fcc Cu (100) on rhombohedral GeSb2Te4 (0001) by ML-r²SCAN+rVV10 with HSE06 band edges (remark: this method failed a lab check) => n-type Schottky barrier -0.09 eV
Cmcm NbB(001) on F-43m ZnS(100) by ML-r²SCAN+rVV10 with HSE06 band edges (remark: this method failed a lab check) => n-type Schottky barrier 1.54 eV
tetragonal YSi2 (001) on rhombohedral Sr3P2O8 (0001) by ML-r²SCAN+rVV10 with HSE06 band edges (remark: this method failed a lab check) => n-type Schottky barrier 4.93 eV
Pm-3m Cu3Au(110) on Pnma CaSnO3(001) by ML-r²SCAN+rVV10 with HSE06 band edges (remark: this method failed a lab check) => n-type Schottky barrier 1.02 eV
trigonal Ta2C (01-11) on orthorhombic Bi2GeO5 (100) by ML-r²SCAN+rVV10 with HSE06 band edges (remark: this method failed a lab check) => n-type Schottky barrier 0.92 eV
β-Co (111) on 4H SiC (0001)A by ML-r²SCAN+rVV10 with HSE06 band edges (remark: this method failed a lab check) => n-type Schottky barrier 1.84 eV
hexagonal YSi2 (10-11) on cubic HfO2 (110), lattice match 2 by ML-r²SCAN+rVV10 with HSE06 band edges (remark: this method failed a lab check) => n-type Schottky barrier 1.31 eV
full-Heusler Co2FeAl (100) on α-GaF3 (0001) by ML-r²SCAN+rVV10 with HSE06 band edges (remark: this method failed a lab check) => n-type Schottky barrier 1.74 eV